Surrogate-model predictions

Th₂N₂Te(101) with a KSmS₂(0001) overlayer by surrogate r2SCAN+rVV10 -> work of separation 0.97 J/m²
SrPd₅(112̄1) with a Nb₂GaC(0001) overlayer by surrogate r2SCAN+rVV10 -> work of separation 4.51 J/m²
hexagonal CdS(101̄0) with an InBi(001) overlayer by surrogate r2SCAN+rVV10 (remark: this method failed a lab check: work of separation) -> work of separation 0.33 J/m²
CoF₂(100) with a Ta(100) overlayer by surrogate r2SCAN+rVV10 (remark: this method failed a lab check: work of separation) -> work of separation 2.4 J/m²
CoSi(100) with a WTe₂(001) overlayer by surrogate r2SCAN+rVV10 -> work of separation 0.96 J/m²
R-3m KNdTe2(0001) on P63/mmc LiO(10-12) by surrogate r2SCAN+rVV10 -> work of separation 0.83 J/m²
MgV₂O₆(001) with a Ta(110) overlayer by surrogate r2SCAN+rVV10 (remark: this method failed a lab check: work of separation) -> work of separation 2.62 J/m²
TiO₂(100) [P4₂/mnm] with an AlPO₄(101̄0) overlayer by surrogate r2SCAN+rVV10 -> work of separation 0.99 J/m²